Calculated results with some random noise added

Q: What does approximate HSE06 give for a nearest-neighbor pair of Ga substituting for Hf and substitutional F on the O sublattice in Hf0.5Zr0.5O2 in hafnia's polar orthorhombic form, with Hf and Zr in alternate (001) planes (remark: the host may rearrange around F_O–Ga_Hf(-2))?
A: The energy gain upon F_O(-1) + Ga_Hf(-1) → F_O–Ga_Hf(-2) is 1.46 eV.

Q: What does approximate HSE06 give for the nearest-neighbour pair of the Sc-on-Ga substitution and the N monovacancy in wurtzite GaN in P63mc?
A: The pair binding energy for a Fermi level at the valence band's top is 0.26 eV.